Estimated by a model fitted to DFT

crystal & symmetry & system & theory & result \\
\hline
C & Fd-3m & Zn migration by the interstitial mechanism, diamond-cubic, charge +2 & ML-r²SCAN & migration barrier 1.24 eV \\
sinoite (Si$_{2}$N$_{2}$O) & - & Na$_{i}$–Cu$_{i}$ pair & ML-predicted HSE & pair binding energy (Fermi level at the valence band maximum, > 0 is attractive) -1.17 eV \\